crystal & theory & remark & static k value \\
\hline
amorphous La70Mo30 oxide & ML-DFT (r2SCAN) & a learned potential made the glass & 21.2 \\